Task: estimate the ML-r2SCAN+rVV10 with HSE06 band edges result for Pm-3m YPd3(110) on R3m InSe(0001), fit 2 (remark: this method failed a lab check).
Answer: electron barrier 0.26 eV

Task: estimate the ML-r2SCAN+rVV10 with HSE06 band edges result for Fe(100) on a SrCO$_{3}$(101) substrate (remark: this method failed a lab check).
Answer: electron barrier 1.86 eV

Q: What does ML-r2SCAN+rVV10 with HSE06 band edges give for Sm(0001) on a BP(111)A substrate, coincidence cell 3 (remark: this method failed a lab check; 4f levels left out)?
A: The electron barrier is 0.98 eV.

Q: What does ML-r2SCAN+rVV10 with HSE06 band edges give for Cmmm Ta5B6(111) on P42/mnm SnO2(100), fit 2 (remark: this method failed a lab check)?
A: The electron barrier is -0.31 eV.

Q: What does ML-r2SCAN+rVV10 with HSE06 band edges give for YNi$_{2}$(100) on an AlN(10$\bar{1}$0) substrate, coincidence cell 2 (remark: this method failed a lab check)?
A: The electron barrier is 2.64 eV.

Q: What does ML-r2SCAN+rVV10 with HSE06 band edges give for PtAl(111) on a Li$_{2}$O(111) substrate (remark: this method failed a lab check)?
A: The electron barrier is 3.36 eV.

Task: estimate the ML-r2SCAN+rVV10 with HSE06 band edges result for Pa(110) on a BaGeO$_{3}$(001) substrate (remark: this method failed a lab check).
Answer: electron barrier 0.21 eV

Q: What does ML-r2SCAN+rVV10 with HSE06 band edges give for Hf(0001) on a BaMoO$_{4}$(001) substrate (remark: this method failed a lab check)?
A: The electron barrier is 0.67 eV.

Q: What does ML-r2SCAN+rVV10 with HSE06 band edges give for FePt(101) on an orthorhombic BaTiO$_{3}$(100) substrate (remark: this method failed a lab check)?
A: The electron barrier is 0.42 eV.

Task: estimate the ML-r2SCAN+rVV10 with HSE06 band edges result for I4/mcm Mo2B(001) on Pm-3m KZnF3(110) (remark: this method failed a lab check).
Answer: electron barrier 2.00 eV

Task: estimate the ML-r2SCAN+rVV10 with HSE06 band edges result for Cd(0001) on a monoclinic HfZrO$_{4}$(001) [ferroelectric hafnia (100)] substrate (remark: this method failed a lab check).
Answer: electron barrier 0.99 eV

Q: What does ML-r2SCAN+rVV10 with HSE06 band edges give for HfC(100) on a HfS$_{2}$(0001) substrate (remark: this method failed a lab check)?
A: The electron barrier is 0.21 eV.